Machine-learning estimates, not calculations

monoclinic zirconia, gallium-for-zirconium substitution adjacent to interstitial vanadium | ML-estimated HSE | binding energy E_b (energy released on pairing) for Ga_Zr′ + vanadium_i′′ ⇌ (Ga_Zr-vanadium_i)′′′ 0.67 eV
α-quartz germanium dioxide (P3121), tungsten-for-germanium substitution adjacent to interstitial carbon (W_Ge–C_i) | ML-estimated HSE | binding energy E_b (energy released on pairing) for Fermi level in the middle of the gap 0.2 eV
2H-molybdenum disulfide (P63/mmc), oxygen-for-sulfur substitution adjacent to a selenium-for-sulfur substitution (O_S–Se_S) | ML-HSE | binding energy E_b (energy released on pairing) for neutral pair from neutral constituents 0.01 eV
IGZO (P2/m), cadmium-for-gallium substitution adjacent to interstitial iron (Cd_Ga–Fe_i), chemically ordered alloy | ML-predicted HSE | binding energy E_b (energy released on pairing) for Fermi level at the conduction band minimum 0.51 eV
ceria (CeO2) (Fm-3m), carbon-for-cerium substitution adjacent to a magnesium-for-cerium substitution (C_Ce–Mg_Ce) | ML-estimated HSE | binding energy E_b (energy released on pairing) for C_Ce^{••} + Mg_Ce^{•} ⇌ (C_Ce-Mg_Ce)^{•••} 1.02 eV
hexagonal lanthanum oxide, silicon-for-lanthanum substitution adjacent to interstitial sodium (Si_La–Na_i) | ML-estimated HSE | binding energy E_b (energy released on pairing) for Si_La′ + Na_i^{•} ⇌ (Si_La-Na_i)^{×} 0.63 eV
2H-tungsten diselenide (P63/mmc), magnesium-for-tungsten substitution adjacent to a silicon-for-tungsten substitution (Mg_W–Si_W) | estimated HSE | binding energy E_b (energy released on pairing) for Mg_W′′ + Si_W′ ⇌ (Mg_W-Si_W)′′′ -0.25 eV
β-gallium oxide (C2/m), boron-for-gallium substitution adjacent to interstitial lithium (B_Ga–Li_i) | surrogate HSE | binding energy E_b (energy released on pairing) for B_Ga^{×} + Li_i^{•} ⇌ (B_Ga-Li_i)^{•} 0.5 eV
BN (F-43m), Cu on B's site next to Ta on B's site | estimated HSE | binding energy E_b (energy released on pairing) for Fermi level at the valence band maximum 0.51 eV
4H-SiC (P63mc), Ti on Si's site next to interstitial Fe | ML-HSE | binding energy E_b (energy released on pairing) for Ti_Si^{×} + Fe_i^{×} ⇌ (Ti_Si-Fe_i)^{×} 0.69 eV
sinoite (disilicon dinitride oxide), calcium-for-silicon substitution adjacent to interstitial manganese (Ca_Si–Mn_i) | ML-HSE | binding energy E_b (energy released on pairing) for Ca_Si′′ + Mn_i^{×} ⇌ (Ca_Si-Mn_i)′′ 0.6 eV
rhombohedral lanthanum aluminate (R-3c), nickel-for-lanthanum substitution adjacent to interstitial potassium (Ni_La–K_i) | estimated HSE | binding energy E_b (energy released on pairing) for Ni_La^{••} + K_i^{•} ⇌ (Ni_La-K_i)^{•••} 0.31 eV
gallium nitride, germanium-for-gallium substitution adjacent to a manganese-for-gallium substitution (Ge_Ga–Mn_Ga) | ML-predicted HSE | binding energy E_b (energy released on pairing) for neutral pair from neutral constituents 2.12 eV
zinc-blende InP (F-43m), Nb on In's site next to Si on In's site | estimated HSE | binding energy E_b (energy released on pairing) for Fermi level at the valence band maximum -0.55 eV
zinc-blende SiGe (F-43m), As on Ge's site next to interstitial F, an ordered alloy | ML-HSE | binding energy E_b (energy released on pairing) for As_Ge^{•} + F_i^{•} ⇌ (As_Ge-F_i)^{••} -0.24 eV
HfO2 (Pca21), interstitial Co next to interstitial vanadium (V, which isn't a vacancy) | ML-predicted HSE | binding energy E_b (energy released on pairing) for Co_i′ + vanadium_i′′′ ⇌ (Co_i-vanadium_i)′′′′ 0.42 eV